# Learned estimates of DFT results for possibly hypothetical materials

| formula | symmetry | system | theory | remark | result |
|---|---|---|---|---|---|
| InₓGa₁₋ₓP (x = 0.5)/InₓAl₁₋ₓAs (x = 0.5) heterojunction (substrate: GaAs(001)) | - | - | ML-HSE06 + SOC | this method failed a lab check | electron barrier from the first layer into the second -0.05 eV |
| F-terminated diamond(111)/La₄Rh₃ interface | - | - | ML-DFT-r2SCAN | - | interface energy -5.45 J/m² |
| a-SiO₂/a-HfO₂ (oxide layer: 75% In + 25% Ac) | - | - | ML-DFT-r2SCAN | a learned potential made the glass; this method failed a lab check; the HfO2 is largely crystalline | threshold shift -0.323 V |
| a-Al₀.₂₉Si₀.₂₆Mg₀.₂₄Zr₀.₂₁O₀.₆₄₆N₀.₆₄₆ | - | - | ML-r²SCAN with HSE06's shift | a learned potential made the glass; this method failed a lab check | predicted Tauc gap 3.82 eV |
| Y₁₆Ge₃As₈P (102) surface | P2 | - | ML-DFT-r2SCAN | - | surface energy 1.09 J/m2 |
| Ni(001) on NiSi(111) (MnP structure) | - | - | ML-r²SCAN+rVV10 | this method failed a lab check | work of separation 4.21 J/m² |
| single-layer PtSe₂/Al(100) | - | - | ML-r²SCAN+rVV10 with HSE06 band edges | this method failed a lab check | electron barrier 0.94 eV |
| CsKMg2F6 | Cmcm | - | ML-DFT-r2SCAN | - | electronic permittivity by r2SCAN 2.09 |
| Na₂Li₂Sr₂CaGe₂N₆ | Cm | - | ML-HSEsol | - | predicted band gap 3.11 eV |
| magnesium fluoride | Pa-3 | Se at the F position | an ML model of the study of a defect (r²SCAN, against HSE06's band edges) | further charges may be stable | defect's formation energy in mid-gap, under the growth that favours it 4.46 eV |
| amorphous In8P4Se54S34 | - | - | ML-r²SCAN+rVV10 | a learned potential made the glass | formation energy -0.03 eV/atom |
| a-SiO₂/a-HfO₂ (oxide layer: 75% Sm + 25% Sc) | - | - | ML-DFT-r2SCAN | a learned potential made the glass; this method failed a lab check; the HfO2 is largely crystalline | threshold shift -0.424 V |
| FeNi3B | Pm-3m | - | ML-DFT-PBEsol | - | predicted band gap 0.00 eV |
| Ca₇La₁₂Zn₃₀Pd₄ | Cmcm | - | ML-DFT-r2SCAN | - | plasma frequency 1.95 eV |
| CaPdCuZn | R3m | - | ML-DFT-r2SCAN | - | plasma frequency 6.00 eV |
| GaAs₁₋ₓPₓ (x = 0.5625)/Si₁₋ₓGeₓ (x = 0.84375) heterojunction (substrate: GaAs(110)) | - | - | ML-HSE06 + SOC | this method failed a lab check | hole barrier from the first layer into the second -0.65 eV |